Estimates, from a fitted model

Columns: ML-estimated volume per atom [Å³]; ML-estimated formation enthalpy [eV per atom]; ML-estimated bulk modulus B [GPa]; ML-estimated characteristic Debye temperature [kelvin]; ML-estimated highest Γ-point phonon frequency [cm⁻¹]
TbAuCu is 19.3, -0.56, 96, 223, 185
PdBr3 is 28, -0.39, 17.2, 139, 245
CeMn3P3 is 16.8, -0.94, 83, 388, 365
Ho2CuSi4O12 is 12.5, -3.16, 99, 471, 1134
Na2HgGeSSe3 is 25, -0.73, 29.0, 178, 378
Rb2KBiI6 (No. 225) is 47, -1.12, 11.3, 108, 143
Er2B4Rh5 is 12.9, -0.75, 221, 411, 641
NaO12Ru4Zn3 is 10.5, -1.38, 201, 503, 691
V6Co3Bi2Se3S24 is 22, -0.61, 32.0, 246, 493
MoP4H10Se2Cl3O is 15.5, -0.41, 12.0, 206, 2388
La2TeF2 is 23, -3.11, 64, 249, 290
TmAl7Ag3 is 17.5, -0.24, 95, 376, 342
Ce11Mn3C18 is 15.3, -0.43, 110, 337, 1065
CuH4C5BrSiCl is 14.5, -0.14, 11.7, 219, 3205
Au2Ca0.1Gd0.9 is 21, -0.76, 100, 177, 179
Cs4Ru2F10O is 19.5, -2.48, 21.7, 172, 740